# Machine-learning estimates for materials that may not exist (not calculations)

[ML-r2SCAN+U] TlMoN4 (Cmcm): plasma frequency = 2.33 eV
[ML-DFT-r2SCAN] YMg4 (I4/mmm): shear modulus = 19.9 GPa
[ML-DFT-PBEsol] La2Co3CuGe4 (P-4m2): resistivity at 300 K = 53 μΩ cm
[ML-DFT-r2SCAN] SnNdAgS3 (Pnma), (0 0 1) slab, from the bulk band edges (remark: 4f levels left out): ionization potential = 5.03 eV
[ML-DFT-r2SCAN] Mn4Fe10AlB4 (P-4m2): shear modulus = 100 GPa
[ML-r2SCAN+rVV10] amorphous GePSe (atomic ratio Ge:P:Se = 20:47:33) (remark: a learned potential made the glass): formation energy = -0.01 eV/atom
[ML-DFT-r2SCAN] ZrTiMo10W5 (P6_3mc): estimated band gap = 0.00 eV
[ML-DFT-r2SCAN] Mg9GeB21Br3O41 (R3): mean electron mass = 0.85 electron masses
[ML-r2SCAN+rVV10] Mg4Al2Te7 (Cc): shear modulus = 13.9 GPa
[ML-r2SCAN+rVV10 with HSE06 band edges] CuAu (101) bonded to ilmenite-type ZnTiO3 (0001): electron barrier = 2.28 eV
[ML-r2SCAN+U] MnZnPt2O6 (P2/m) (remark: without LO-TO splitting): top optical phonon = 682 cm⁻¹
[ML-r2SCAN+rVV10] bilayer ThS3 (remark: this method failed a lab check): work of separation = 0.279 J/m²